1. tetragonal Zn2HfGe (P4/mmm, tetragonal): ML-r2SCAN plasma frequency 6.3 eV
2. hexagonal Ta4CaS8 (P63/mmc, hexagonal): ML-r2SCAN plasma frequency 2.1 eV
3. orthorhombic Pt3Rh3Hf2 (Pmmm, orthorhombic): ML-r2SCAN plasma frequency 4.9 eV
4. orthorhombic Pd7Ag6Zn7Al2 (Pmmm, orthorhombic): ML-r2SCAN plasma frequency 6.1 eV
5. tetragonal BiY4In4 (I4/mmm, tetragonal): ML-r2SCAN plasma frequency 3.2 eV
6. cubic Mg4YLi3 (Im-3m, cubic): ML-r2SCAN plasma frequency 4.6 eV
7. rhombohedral Mo6TiSe6S2 (R-3, rhombohedral): ML-r2SCAN plasma frequency 1.0 eV
8. tetragonal Nb2Y2Ge2C (I4/mmm, tetragonal): ML-r2SCAN plasma frequency 2.9 eV
9. rhombohedral W2Ta2C3 (R-3m, rhombohedral): ML-r2SCAN plasma energy in r2SCAN 5.4 eV
10. monoclinic Os2AcGe2 (C2/c, monoclinic): ML-r²SCAN, from the Fermi surface mean plasma frequency 2.2 eV
11. orthorhombic In2AlMg3 (Pmma, orthorhombic): ML-r2SCAN plasma frequency 7.9 eV
12. monoclinic AlIr2Pd2 (C2/m, monoclinic): ML-r2SCAN plasma frequency 3.9 eV
13. monoclinic Nb2CrS6 (C2/m, monoclinic): ML-r2SCAN plasma frequency 2.1 eV
14. monoclinic ZnAu4Pd3 (C2/m, monoclinic): ML-r2SCAN plasma frequency 5.9 eV
15. tetragonal CrCaC (P4/nmm, tetragonal): ML-r2SCAN plasma energy in r2SCAN 2.6 eV
16. tetragonal Sn2NiAlTi9As (I-4m2, tetragonal): ML-r2SCAN plasma frequency 1.7 eV